Machine-learning estimates for real and hypothetical materials (not simulated directly):

formula & symmetry & system & method & WF [eV] \\
\hline
MnHf$_3$O & Cmcm, No. 63 & (011)-oriented surface & ML-r2SCAN & 3.68 \\
Al$_3$PtNb$_2$ & P6$_3$/mmc, No. 194 & (11-23)-oriented surface & ML-r2SCAN & 4.26 \\
Au$_4$Mg$_7$Ca$_3$ & C2/m, No. 12 & (40-1)-oriented surface & ML-r2SCAN & 3.33 \\
ordered FeSn$_{0.5}$Ge$_{0.5}$ & P3m1, No. 156 & (11-20)-oriented surface & ML-r2SCAN & 4.47 \\